Rough figures, taken from calculations and perturbed at random

| crystal | system | functional | remark | result |
|---|---|---|---|---|
| corundum (Al2O3) | one N atom in place of a host O atom adjacent to Mg on the Al sublattice | approximate HSE06 | Mg_Al–N_O(+4) can rearrange into a lower defect; Mg_Al–N_O(+4) may not be converged | E_C − ε(+4/+3) 8.49 eV |
| 4H-SiC | N on C's site next to Si on C's site | approximate HSE06 | - | distance of the +1/-1 level below the conduction band -0.39 eV |